Estimated by a model fitted to DFT

crystal	symmetry	system	theory	E_bind (neutral defects, positive if bound) [eV]
4H-silicon carbide	P63mc, No. 186	V_C-F_i pair	surrogate HSE06 hybrid DFT	4.31